These calculated values have been blurred a little, so none is exact

Crystal  Symmetry  Case  Theory  E_mig for 3D diffusion [eV]
MgO  Fm-3m  Li migration by the interstitial mechanism, rock-salt, charge +1  approximate r2SCAN  1.63
SrTiO3  I4/mcm  Ca migration by the interstitial mechanism, tetragonal, charge +2  approximate r2SCAN  1.27